# Surrogate-model predictions (not simulated directly)

In0.5Ga0.5P/In0.1875Ga0.8125As0.8125P0.1875 on GaAs(001) was studied in ML-HSE06 + SOC (remark: this method failed a lab check), where its hole barrier from the first layer into the second equals -0.44 eV.

SrCu<sub>8</sub>Au<sub>4</sub>Zn (I4/mcm, No. 140) was studied in ML-r²SCAN, where its phonon-limited resistivity at 300 K equals 9.9 μΩ cm.

Within ML-r2SCAN+rVV10, La2FeNi (R3m) is found to have a bulk modulus of 35.7 GPa.

V<sub>In</sub> migration in In<sub>3</sub>Ga<sub>5</sub>O<sub>12</sub> (Ia-3d, No. 230) (ion charge: 2, path: the easiest) was studied in ML-r2SCAN on a learned potential's paths, where its migration barrier equals 2.02 eV.